- tetragonal CaRuNa₄Sn₂ (P4/mmm): ML-r2SCAN (remark: probably metallic, and in good metals electrons carry most of the heat) theoretical minimum κL 0.516 W m⁻¹ K⁻¹
- monoclinic K₃Ni₅Ge₇Pt₂ (C2/m): ML-r2SCAN (remark: probably metallic, and in good metals electrons carry most of the heat) theoretical minimum κL 0.620 W m⁻¹ K⁻¹
- S2Ge2N3P (C2): ML-r2SCAN theoretical minimum κL 1.03 W m⁻¹ K⁻¹
- monoclinic Zn₄SiGeO₈ (C2): ML-r2SCAN theoretical minimum κL 1.29 W m⁻¹ K⁻¹
- orthorhombic InGaSeO₂ (Cmc2₁): ML-r2SCAN+rVV10 theoretical minimum κL 0.786 W m⁻¹ K⁻¹
- Ca2InNiRh2 (Fmm2): ML-r2SCAN (remark: probably metallic, and in good metals electrons carry most of the heat) theoretical minimum κL 0.690 W m⁻¹ K⁻¹
- tetragonal Y₂Pt₃AgSi₄ (P-4m2): ML-r2SCAN (remark: probably metallic, and in good metals electrons carry most of the heat) theoretical minimum κL 0.813 W m⁻¹ K⁻¹
- rhombohedral Cr₄SiSe₈ (R-3m): ML-r2SCAN (remark: probably metallic, and in good metals electrons carry most of the heat) theoretical minimum κL 0.660 W m⁻¹ K⁻¹
- tetragonal SrPt₃As (I4mm): ML-r2SCAN (remark: probably metallic, and in good metals electrons carry most of the heat) theoretical minimum κL 0.587 W m⁻¹ K⁻¹
- ZrPdGa5 (P4/mmm): ML-r2SCAN (remark: probably metallic, and in good metals electrons carry most of the heat) theoretical minimum κL 0.747 W m⁻¹ K⁻¹
- rhombohedral Ca₃TaW₃N₈ (R-3m): ML-r2SCAN (remark: probably metallic, and in good metals electrons carry most of the heat) theoretical minimum κL 1.54 W m⁻¹ K⁻¹
- monoclinic LiYS₂ (P2₁): ML-r2SCAN theoretical minimum κL 0.89 W m⁻¹ K⁻¹